Surrogate-model predictions for materials that may not exist:

Calculations on antisite Zn on the Ba sublattice in SnZnBaSe4 (Pnnm) with ML-HSE06 (remark: further charges may be stable) yield a transition level above valence band (0/-1) of 1.92 eV. Calculations on Cu3Au(111) on HfO2(101) (tetragonal zirconia structure) with ML-r2SCAN+rVV10 (remark: this method failed a lab check) yield a work of separation of 0.85 J/m². Calculations on NH4ZrH2NS2 (Pca21) with ML-r2SCAN+rVV10 yield a bulk modulus of 23.4 GPa. With ML-r2SCAN, we obtain for ZnPdNiSc (F-43m) a shear modulus of 26.3 GPa. Calculations on Ir9Rh3Fe4 (P4/mmm) with ML-r2SCAN yield a formation energy of -0.09 eV/atom. With ML-r2SCAN+rVV10, we obtain for Ra2TeSe2 (I4/mmm) (temperature: 300) a mean lattice thermal conductivity with one isotope of each element at 300 K by the Boltzmann equation in r2SCAN of 1.23 W/(m K). With ML-r2SCAN, we obtain for the (11-24) surface of Gd2CCl (P63/mmc) a surface energy of 0.89 J/m2. Calculations on a-As30S12Se16Te42 with ML-r2SCAN with HSE06's shift (remark: a learned potential made the glass; this method failed a lab check) yield a predicted Tauc gap of 0.88 eV.